# Properties predicted by machine learning for known or invented materials (not simulated directly)

Compound & Symmetry & System & Functional & Remark & Result \\
\hline
Al$_x$Ga$_{1-x}$N (x = 0.6875)/In$_x$Al$_{1-x}$N (x = 0.1875) heterostructure (substrate: Al$_{0.625}$Ga$_{0.375}$N(0001)) & - & - & ML-HSE06 + SOC & this method failed a lab check & valence band offset ΔE$_v$ (positive if lower in In$_{0.1875}$Al$_{0.8125}$N) -0.25 eV \\
(100)-oriented Zr$_3$GaFe$_7$As$_3$N$_3$ surface & No. 5 & - & ML-r²SCAN & - & WF 3.99 eV \\
AgCd$_2$InSe$_4$ & No. 121 & - & ML-DD-r2SCANH with spin-orbit coupling & - & predicted bandgap energy 1.38 eV \\
β-Al$_{0.25}$In$_{0.5}$Ga$_{1.25}$O$_3$/β-AlGaO$_3$ heterostructure (substrate: β-Ga$_2$O$_3$(−201)) & - & - & an ML model of a dielectric-dependent hybrid + SOC & this method failed a lab check & conduction band offset ΔE$_c$ (positive if lower in β-Al$_{0.25}$In$_{0.5}$Ga$_{1.25}$O$_3$) 0.88 eV \\
AgW$_6$Te$_6$ & No. 12 & - & ML-r2SCAN+rVV10 & - & modulus of rigidity (G) 19.5 GPa \\
Zr$_2$Ga$_4$C$_5$ & No. 166 & interchange of one Ga atom and one Zr atom, charge: 0 & ML-r²SCAN & - & E$_f$ (close antisite pair) 3.04 eV \\
Cu2SbTe & P-6m2 & - & ML-r2SCAN, quasi-harmonic to first order & - & r²SCAN orientation-averaged coefficient of linear thermal expansion at 300 K 18.5 10⁻⁶/K \\
Mg$_2$CdZn$_2$Te$_5$ & No. 119 & substitutional F on the Te site & ML-DD-RSH-CAM & further charges may be stable & charge-state transition level (0/−) referenced to the VBM 1.78 eV \\
Li$_2$BeGeO$_4$ & No. 111 & at T = 300 K & ML-r²SCAN & - & lattice contribution to thermal conductivity in the isotopically pure limit 28.9 W m⁻¹ K⁻¹ \\
Lu$_2$ZnSe$_4$ & No. 62 & Se-on-Zn antisite & ML-r2SCAN with HSE06 band edges & further charges may be stable & charge-state transition level (0/−) referenced to the VBM 1.37 eV \\
amorphous 85.1SiO$_2$–10.3Y$_2$O$_3$–4.6Al$_2$O$_3$ (mol%) & - & - & ML-r2SCAN+rVV10 & a learned potential made the glass & tensile modulus 74 GPa \\
In$_x$Al$_{1-x}$P (x = 0.6875)/In$_{0.5625}$Al$_{0.3125}$Ga$_{0.125}$P heterostructure (substrate: InP(001)) & - & - & ML-HSE06 + SOC & this method failed a lab check & valence band offset ΔE$_v$ (positive if lower in In$_{0.5625}$Al$_{0.3125}$Ga$_{0.125}$P) -0.05 eV \\
amorphous 80.2ZrO$_2$–15.6Y$_2$O$_3$–4.2P$_2$O$_5$ (mol%) & - & - & ML-r2SCAN with HSE06's shift & a learned potential made the glass; this method failed a lab check & predicted Tauc gap 5.21 eV \\
amorphous SiO$_2$/HfO$_2$ interface modified by an oxide layer of 50 at.% Ag and 50 at.% Y on a cation basis & - & - & ML-r²SCAN & a learned potential made the glass; this method failed a lab check; the HfO2 is largely crystalline & ΔV$_{th}$ -0.855 V \\
ZrRu/ZnO(000-1) Schottky junction & - & - & ML-r²SCAN & - & interfacial energy σ -1.82 J m-2 \\
Mg3Ti2O7 & Cmc21 & - & ML-r²SCAN & - & isotropic average of the lattice thermal conductivity tensor at 300 K without isotopic disorder (phonon Boltzmann equation, r2SCAN meta-GGA) 3.8 W m⁻¹ K⁻¹ \\
amorphous 70.2ZnO–23.4GeO$_2$–4.3Ta$_2$O$_5$–2.1Ga$_2$O$_3$ (mol%) & - & - & ML-r2SCAN+rVV10 & a learned potential made the glass & formation energy relative to the pure elements -1.83 eV/atom \\
(110)-oriented CdBe$_2$Cl$_6$ surface & No. 15 & - & ML-r2SCAN+rVV10 & - & IP 7.99 eV \\
(131)-oriented BaGe(AsO$_4$)$_2$ surface & No. 12 & - & ML-r²SCAN & - & IP 7.75 eV \\
Er(0001) contact on SrSe(100) & - & - & ML-r2SCAN+rVV10 with HSE06 band edges & this method failed a lab check; 4f levels left out & n-SBH 0.15 eV \\
K(110)/tetragonal zirconia-structured ZrO$_2$(101) interface & - & - & ML-r2SCAN+rVV10 with HSE06 band edges & - & n-SBH 0.39 eV \\
Pt3Sn(111) on LaScO3(100) (orthorhombic perovskite structure) & - & - & ML-r2SCAN+rVV10 with HSE06 band edges & - & n-SBH 3.02 eV \\
Na$_2$Ca$_2$AgSbO$_6$ & No. 160 & - & ML-GGA-PBEsol & - & predicted bandgap energy 1.33 eV \\
Ca$_3$(BO$_3$)P & No. 194 & - & ML-r2SCAN+rVV10 & - & isotropic average of the lattice thermal conductivity tensor at 300 K without isotopic disorder (phonon Boltzmann equation, r2SCAN meta-GGA) 3.8 W m⁻¹ K⁻¹ \\
NaCaN & Pnma & (011) surface & ML-r²SCAN & - & IP 2.24 eV \\
RbNbCl$_3$ & No. 194 & - & ML-r2SCAN+U+rVV10 & - & electron effective mass m* 7.0 m_e \\
Ti$_4$As$_3$In & No. 123 & - & ML-r²SCAN & - & bulk modulus K 112 GPa \\
(031)-oriented CdGeAsP surface & No. 24 & - & ML-r²SCAN & - & surface energy γ 0.68 J m-2 \\
TlSrAsO4 & P212121 & - & ML-r²SCAN & - & high-frequency dielectric constant ε$_∞$ 3.68 \\
PtS$_2$(0001)/Si$_2$CN$_4$(100) heterojunction & - & - & ML-r2SCAN+rVV10 with HSE06 band edges & - & valence band offset ΔE$_v$ (positive if lower in Si$_2$CN$_4$) 1.21 eV \\
SnPt$_3$O$_8$ & No. 166 & - & ML-r2SCAN+rVV10 and HSE06 & - & static relative permittivity 9.0 \\
Cs$_2$TlCu$_2$BrCl$_4$ & No. 11 & - & ML-r2SCAN+rVV10 & - & hole effective mass m$_p$* 4.8 m_e \\